Neural-network predictions for known or invented materials:

compound  theory  remark  electron Schottky barrier [eV]
Fm-3m Au(100) on R-3m Cs2O(0001)  ML-r²SCAN+rVV10 with HSE06 band edges  this method failed a lab check  1.66
IrGe₄(0001)/TbPO₄(110)  ML-r²SCAN+rVV10 with HSE06 band edges  this method failed a lab check; 4f levels left out  3.15
NbB(010)/CoF₂(110)  ML-r²SCAN+rVV10 with HSE06 band edges  this method failed a lab check  2.41
Be(0001)/HgCdTe₂(001) [zincblende (100)]  ML-r²SCAN+rVV10 with HSE06 band edges  this method failed a lab check  -0.02
I4/mcm W2B(001) on Ia-3 In2O3(110)  ML-r²SCAN+rVV10 with HSE06 band edges  this method failed a lab check  -0.46
Ta₃B₂(100)/RbIO₃(112̄0)  ML-r²SCAN+rVV10 with HSE06 band edges  this method failed a lab check  1.49
TaTe₄(110)/Ba₂ZnSb₂(010)  ML-r²SCAN+rVV10 with HSE06 band edges  this method failed a lab check  0.57
PtSb(101̄0)/IrAs₃(100)  ML-r²SCAN+rVV10 with HSE06 band edges  this method failed a lab check  1.08
Fm-3m Rh(100) on P-421m BaSe3(001)  ML-r²SCAN+rVV10 with HSE06 band edges  this method failed a lab check  0.80
C2/m CoGe(001) on P-3m1 Hf2N2S(01-11)  ML-r²SCAN+rVV10 with HSE06 band edges  this method failed a lab check  0.49
I-4 Ni3P(110) on Cmcm CaPtO3(011)  ML-r²SCAN+rVV10 with HSE06 band edges  this method failed a lab check  1.69
Nb₅Si₃(101)/CdO(100)  ML-r²SCAN+rVV10 with HSE06 band edges  this method failed a lab check  -1.06
YH₂(110)/BaO₂(001)  ML-r²SCAN+rVV10 with HSE06 band edges  this method failed a lab check  1.51
δ-NbN(100)/c-BN(100)  ML-r²SCAN+rVV10 with HSE06 band edges  this method failed a lab check  3.44
ScPd₃(100)/hexagonal GaN(101̄0)  ML-r²SCAN+rVV10 with HSE06 band edges  this method failed a lab check  1.26
NiSi₂(111)/YBO₃(100)  ML-r²SCAN+rVV10 with HSE06 band edges  this method failed a lab check  2.75
Pnma ZrPtGe(001) on Pnma GeSe(100)  ML-r²SCAN+rVV10 with HSE06 band edges  this method failed a lab check  0.49
Ni₂Si(001)/Bi₁₂SiO₂₀(110)  ML-r²SCAN+rVV10 with HSE06 band edges  this method failed a lab check  1.19
hexagonal C(0001)/KLuS₂(0001)  ML-r²SCAN+rVV10 with HSE06 band edges  this method failed a lab check  3.10
P63/mmc Pt2Si3(0001) on P-3m1 Ag2BaS2(10-11)  ML-r²SCAN+rVV10 with HSE06 band edges  this method failed a lab check  0.34
Ir(110)/MgS(100)  ML-r²SCAN+rVV10 with HSE06 band edges  this method failed a lab check  1.31
AcH₂(110)/Cu₂CdSiTe₄(001)  ML-r²SCAN+rVV10 with HSE06 band edges  this method failed a lab check  0.41
Ni₂Si(001)/Sm₂O₂Se(011̄1)  ML-r²SCAN+rVV10 with HSE06 band edges  this method failed a lab check; 4f levels left out  1.21
WC(101̄0)/BaO₂(110)  ML-r²SCAN+rVV10 with HSE06 band edges  this method failed a lab check  2.58
ZrTe₂(0001)/NaBr(100)  ML-r²SCAN+rVV10 with HSE06 band edges  this method failed a lab check  3.48
Ta₂Se₃(101̄)/Ca₃SnO(110)  ML-r²SCAN+rVV10 with HSE06 band edges  this method failed a lab check  0.69
Ir(111)/KH(100)  ML-r²SCAN+rVV10 with HSE06 band edges  this method failed a lab check  0.96
Sc₅Si₃(101̄0)/tetragonal PbTiO₃(100)  ML-r²SCAN+rVV10 with HSE06 band edges  this method failed a lab check  0.23
Pmmn CuTe(001) on P6222 CrSi2(10-10)  ML-r²SCAN+rVV10 with HSE06 band edges  this method failed a lab check  1.15
Pd₇Se₂(001)/CaS(100)  ML-r²SCAN+rVV10 with HSE06 band edges  this method failed a lab check  1.51
SrGa₄(103)/Na₃P(0001)  ML-r²SCAN+rVV10 with HSE06 band edges  this method failed a lab check  -0.01
ScSi(001)/SrTiO₃(110)  ML-r²SCAN+rVV10 with HSE06 band edges  this method failed a lab check  0.06